# Neural-network predictions for known or invented materials (not calculations)

Within ML-r2SCAN, triclinic BeMnAlBO6 (P-1) (at 300 K) is found to have an isotope-pure lattice thermal conductivity (LTC) of 29.8 W/(m·K).

Within ML-r2SCAN+rVV10 with HSE06 band edges, an Ar (111) (Fm-3m)/RuO2 (100) (P42/mnm) stack is found to have a band offset VBM(film) − VBM(substrate) of -3.84 eV.

Ca16ScSi7O32 (P1) was studied in ML-r2SCAN, where its shear modulus equals 53 GPa.

Within ML-r2SCAN with HSE06's shift, non-crystalline 90.1TiO2-9.9Y2O3 (mol%) (remark: a learned potential made the glass; this method failed a lab check) is found to have an estimated optical band gap (Tauc) of 4.11 eV.

triclinic SrHfN2 (P-1) (at 300 K) was studied in ML-r2SCAN, where its isotope-pure lattice thermal conductivity (LTC) equals 4.7 W/(m·K).

The (001) face of tetragonal TaInSb (P4/nmm) was studied in ML-r2SCAN, where its surface energy γ equals 0.67 J/m^2.

liberite (lithium beryllium silicate) (temperature: 300) was studied in ML-r2SCAN, where its r2SCAN-BTE orientationally averaged lattice thermal conductivity at 300 K in the isotopically pure limit equals 29.2 W/(m·K).

non-crystalline 76.5SiO2-13.6Y2O3-9.9Al2O3 (mol%) was studied in an ML model of a learned potential, where its mass density equals 2.95 g/cm3.

AcSr3Bi2O (I4mm) was studied in ML-QSGW, where its estimated band gap equals 0.56 eV.

Within ML-r2SCAN with HSE06 band edges, silicon substituting for aluminum in chalcopyrite Ga0.5Al0.5P (remark: further charges may be stable) is found to have a (+1/0) level relative to the valence band maximum of 2.23 eV.

orthorhombic SrSmV6Ga3O21 (Cmm2) was studied in ML-r2SCAN, where its electronic dielectric constant equals 4.37.

hexagonal Ta4Ti12Al3Zn3N2 (P-6m2) was studied in ML-r2SCAN, where its shear modulus equals 81 GPa.

Within ML-r2SCAN+rVV10, the (11-20) face of trigonal ordered ZnS0.8Se0.2 (P3m1) (from the bulk band edges) is found to have an IP of 6.00 eV.

a Cu2SiS3 (010) (Cc)/InF3 (01-12) (R-3c) stack was studied in ML-r2SCAN+rVV10 with HSE06 band edges, where its band offset VBM(film) − VBM(substrate) equals 5.13 eV.

Within ML-r2SCAN+U, monoclinic ZrTiMoO6 (Pc) is found to have a compression modulus of 226 GPa.

tetragonal Ba2Zn3SnGe4 (P-4m2) was studied in ML-r2SCAN, where its estimated band gap equals 0.00 eV.

Within ML-r2SCAN, triclinic Li4VReSi16Ag2 (P1) is found to have an average electron effective mass of 0.77 m₀.

amorphous Si43Sr32Al25 oxide was studied in ML-r2SCAN (remark: a learned potential made the glass), where its estimated energy gap including band tails equals 4.30 eV.

rhombohedral GeSbPTe (R3m) was studied in ML-HSE06, where its estimated band gap equals 0.00 eV.

A neutral As vacancy in AsAlSe2 (P2/c) (As-rich) was studied in ML-r2SCAN, where its ΔE_f equals 0.47 eV.

Within ML-r2SCAN+rVV10, the (010) surface of KPb2Se3 (Immm) is found to have a work function of 4.72 eV.

Within ML-r2SCAN with HSE06 band edges, PdH on InGaAs2(001) (remark: this method failed a lab check) is found to have an electron injection barrier of -0.02 eV.

Within ML-r2SCAN, the (100) surface of Fr3Al3OSe4S (P-1) is found to have a surface energy γ of 0.12 J/m^2.

Within ML-r2SCAN+rVV10, monoclinic Ta3TeP2Se4 (P21/m) (remark: without LO-TO splitting) is found to have an ω_max(Γ) of 404 cm^-1.

Within ML-r2SCAN, orthorhombic VPd14Pt7S (Pmmn) is found to have a Drude plasma energy ħΩ_p of 3.31 eV.

Within ML-r2SCAN, Cr2NiPd8 (C2/m) is found to have a Drude plasma energy ħΩ_p of 2.67 eV.

Within ML-r2SCAN, the (110) face of orthorhombic Na2(NO2)(NO3) (Pmc21) is found to have an IP of 5.89 eV.

an a-Tb0.8Lu0.2O1.5/4H-SiC gate stack was studied in ML-r2SCAN with hybrid band edges (remark: a learned potential made the glass; this method failed a lab check; 4f levels left out), where its band offset CBM(insulator) − CBM(semiconductor) equals -0.24 eV.

Within ML-r2SCAN, non-crystalline Si33C26N31H10 (ρ = 2.429 g/cm³) (remark: a learned potential made the glass) is found to have a static relative permittivity ε_r of 8.2.

Within ML-r2SCAN+U+rVV10, Co2In3GaO9 (Cmcm) is found to have a shear modulus of 87 GPa.

Within ML-r2SCAN+rVV10, V2FeS6 in bilayer form (remark: this method failed a lab check) is found to have a work of separation of 0.356 J/m^2.

Within ML-r2SCAN, amorphous Y40Bi36Ta24 oxide (remark: a learned potential made the glass) is found to have a static relative permittivity ε_r of 22.6.